Task: estimate the ML-r2SCAN result for Sr2B2O5 (space group P-1) (at T = 300 K).
Answer: phonon thermal conductivity of the isotopically pure crystal 2.51 W m⁻¹ K⁻¹